## interface of In0.9375Ga0.0625As with Al0.5Ga0.5As0.1875Sb0.8125 on InAs0.5625P0.4375(001)
ML-HSE06+SOC results
remark: this method failed a lab check
conduction band discontinuity ΔE_c (positive if higher in Al0.5Ga0.5As0.1875Sb0.8125): 1.26 eV

## La3MgZn8 in R3m
ML-r²SCAN results
unscreened plasma frequency: 3.25 eV